All values below are estimates from a machine-learned model of what the named method would give, not calculations or measurements. Some random noise has been added.

Using ML-HSE06, we find that the binding energy (energy released when two neutral defects form a neutral pair) for the nearest-neighbour pair of one Ba atom in place of a host Sn atom and one S atom in place of a host O atom in rutile SnO2 is about 0.2 eV.
Using ML-HSE06, we find that the neutral complex binding energy for the first-neighbour pair formed by Sn on the In sublattice and substitutional Co on the Zn site in InGaZnO4 (P2/m) is 0.40 eV.
In the case of a pair of adjacent defects in anatase TiO2 comprising the Fe_i defect and one Al atom in place of a host Ti atom, the pair dissociation energy (energy needed to split the neutral pair into isolated neutral defects) from ML-HSE06 is 3.4 eV.
This section concerns H occupying one O site and a single Sc interstitial in adjacent positions in the SnO2 (P42/mnm) lattice, whose neutral-state binding energy in ML-HSE06 is 0.15 eV.
We consider a vacancy left by a missing Zr atom with the H interstitial as its nearest neighbour in Hf0.5Zr0.5O2 in hafnia's polar orthorhombic form, with Hf and Zr in alternate (001) planes (remark: all defects neutral), for which the ML-HSE06 binding energy is 5.1 eV.
System: Cr on the La sublattice and interstitial Mn in adjacent positions in the rhombohedral LaAlO3 lattice; functional: ML-HSE06; binding energy (neutral pair relative to its separate neutral parts, positive if bound): 4.9 eV.
Entry for the Ge-on-Zn substitution and the Al interstitial on neighbouring sites in InGaZnO4 (P2/m) (remark: all defects neutral): ML-HSE06 defect-defect binding energy = -0.70 eV.
Based on ML-HSE06, the defect binding energy (pair and separate parts all uncharged, positive means bound) for the nearest-neighbour configuration of a single Re atom replacing Al and Ni occupying one Al site in zinc-blende AlAs is estimated at 0.64 eV.
Method: ML-HSE06; property: pair binding energy (neutral charge states, negative if unbound); structure: the N_i defect paired with Co at a site normally held by Si at nearest-neighbour distance in zircon, ZrSiO4; value: 2.5 eV.
For the binding energy (neutral pair relative to its separate neutral parts, positive if bound) for a single H interstitial next to Cu on the Mo sublattice in MoS2 (P63/mmc), the ML-HSE06 value is 1.9 eV.
Within the ML-HSE06 approximation, the neutral-pair binding energy for the nearest-neighbour pair of an extra Mn atom between lattice sites and one B atom in place of a host Al atom in AlN (P63mc) takes the value 1.99 eV.
According to ML-HSE06, the defect binding energy (pair and separate parts all uncharged, positive means bound) for substitutional Mo on the Ga site directly beside the Al_Ga substitutional defect in zinc-blende GaAs equals about 0.20 eV.
At the ML-HSE06 level, the neutral binding energy (referenced to the two isolated neutral defects, positive if pairing is favoured) for the O monovacancy as a nearest neighbour of one Na atom in an interstitial position in Hf0.5Zr0.5O2 in hafnia's polar orthorhombic form, with Hf and Zr in alternate (001) planes is 1.2 eV.
Q: What is the ML-HSE06 neutral-pair binding energy for Si substituting for As paired with B at a site normally held by Ga at nearest-neighbour distance in GaAs? A: 0.3 eV.
